Estimated by a model fitted to DFT

When hexagonal Zr₅Ge₃(0001) on trigonal AgScSe₂(0001) is calculated with estimated r2SCAN+rVV10 (remark: this method failed a lab check: work of separation), the work per unit area to separate the interface into two free surfaces is 2.51 J/m².
When cubic rubidium sulfide (111) on hexagonal lanthanum bromide (112̄0) is calculated with estimated r2SCAN+rVV10, the work per unit area to separate the interface into two free surfaces is 0.25 J/m².
We ran estimated r2SCAN+rVV10 on tetragonal Zr₃Te(101) on hexagonal SrCuAs(101̄2) (remark: this method failed a lab check: work of separation) and found that its work per unit area to separate the interface into two free surfaces is 1.72 J/m².
When cubic gallium nitride (110) on L-Mg₂NF(001) is calculated with estimated r2SCAN+rVV10, the work per unit area to separate the interface into two free surfaces is 1.3 J/m².
We ran estimated r2SCAN+rVV10 on tetragonal Th₂N₂Te(102) on loellingite iron diarsenide (010) and found that its work per unit area to separate the interface into two free surfaces is 0.84 J/m².
We ran estimated r2SCAN+rVV10 on Fm-3m InTe(100) on I-4 ZnAl2Te4(100) (remark: this method failed a lab check: work of separation) and found that its work per unit area to separate the interface into two free surfaces is 0.23 J/m².
We ran estimated r2SCAN+rVV10 on tetragonal ditungsten boride (211) on body-centered cubic niobium(110) and found that its work per unit area to separate the interface into two free surfaces is 5.66 J/m².
We ran estimated r2SCAN+rVV10 on R-3c Ni3C(11-23) on P6/mmm YGa2(11-20) and found that its work per unit area to separate the interface into two free surfaces is 3.37 J/m².